| Formula | Symmetry | Functional | Shear modulus [GPa] |
|---|---|---|---|
| Co2AuO | P63/mmc | ML-r2SCAN | 49 |